Compound, Symmetry, System, Method, Remark, Result
"Cmcm ZrSi2(001) on Fd-3m ZnAl2O4(110), fit 2", -, -, ML-r2SCAN+rVV10, this method failed a lab check, work of separation 1.51 J m⁻²
Ba2TaO5, "Pnma, No. 62", -, ML-DFT-HSE06, -, predicted bandgap 0.61 eV
CdSi2(102) slab, "I4122, No. 98", from the bulk band edges, ML-DFT-HSE06, -, IP 4.93 eV
amorphous Sc2O3 on monolayer MoS2, -, -, ML-r2SCAN with hybrid band edges, a learned potential made the glass; this method failed a lab check, CBO (insulator − the semiconductor) 2.79 eV
SiAlNbWN4, "Pmma, No. 51", -, ML-DFT-r2SCAN, -, predicted bandgap 0.44 eV
La6PdZn, "I4/mmm, No. 139", -, ML-DFT-r2SCAN, -, Drude plasma energy ħΩ_p 2.84 eV
Sr3InSi6Bi3O24, "Cm, No. 8", -, ML-DFT-r2SCAN, -, hole eff. mass 6.0 m_e
Ti2GaN, "R3m, No. 160", "Ga–Ti antisite pair, charge: 0", ML-DFT-r2SCAN, -, site-exchange energy for two neighboring atoms 3.84 eV
"CaS(100) contacted by Sr2Nb5O9(001), fit 2", -, -, ML-r2SCAN+rVV10 with HSE06 band edges, this method failed a lab check, n-type SBH 1.22 eV
Ca2ZnSi2, "C2/m, No. 12", -, ML-DFT-r2SCAN, -, shear modulus 44.8 GPa
Na2WS4, Pnma, "(100) surface, from the bulk band edges", ML-r2SCAN+rVV10, -, IP 5.97 eV
NaBeP, "P4/nmm, No. 129", V(P) defect, ML-r2SCAN with HSE06 band edges, further charges may be stable, donor level (1+/0) above E_v 1.75 eV
amorphous Si73Y19Zr8 oxide, -, -, ML-r2SCAN+rVV10, a learned potential made the glass, material density 3.07 g/cc
amorphous Al55Y29Sb11Ti5 oxide, -, -, an ML model of a learned potential, -, mass density ρ_m 3.97 g/cc
"amorphous Zr–Al–W–Si–O (18 at.% Zr, 6.2 at.% Al, 4.9 at.% W, 3.6 at.% Si and 67.3 at.% O)", -, -, ML-r2SCAN with HSE06's shift, a learned potential made the glass; this method failed a lab check, predicted E_g (Tauc) 4.41 eV
TiPtSn(110)/HfS2(0001) heterojunction, -, -, ML-r2SCAN+rVV10 with HSE06 band edges, -, VBO (film − the substrate) 1.13 eV
Mg7S4(011) slab, "Pnma, No. 62", -, ML-r2SCAN+rVV10, -, surface formation energy 0.65 J m⁻²
Ga4SnSe7, "Pc, No. 7", Se(i) defect, ML-DFT-HSE06, further charges may be stable, acceptor level (0/1−) above E_v 1.73 eV
ZrRu(110)/MgTiO3(0001), -, -, ML-r2SCAN+rVV10, this method failed a lab check, work of separation 1.55 J m⁻²
Ga7Si2P7, "C2, No. 5", -, ML-r2SCAN+rVV10, -, bulk modulus B_0 87 GPa
"amorphous Zn–Ge–W–O (17.2 at.% Zn, 14.9 at.% Ge, 5.2 at.% W and 62.7 at.% O)", -, -, ML-r2SCAN+rVV10, a learned potential made the glass, formation energy per atom -1.79 eV/atom
ThO2(111) contacted by Nb2Se3(10-1), -, -, ML-r2SCAN+rVV10 with HSE06 band edges, this method failed a lab check, n-type SBH 2.99 eV
HfZrNiRh(110) slab, "F-43m, No. 216", -, ML-DFT-r2SCAN, -, work function Φ 3.86 eV
MgS/Al0.6875Ga0.3125As on GaAs(110), -, -, ML-HSE06+SOC, this method failed a lab check, VBO (first layer − the second layer) -2.35 eV